Q: What does ML-HSE06 on a learned potential's paths give for vacancy-mediated calcium self-diffusion in CaAl2Fe2O7 in C2/c, monoclinic (ion charge: 2, path: the easiest)?
A: The migration barrier is 2.55 eV.

Q: What does ML-r2SCAN+rVV10 with HSE06 band edges give for monolayer ZrS2 on PdBi2 (remark: this method failed a lab check)?
A: The electron barrier is 0.28 eV.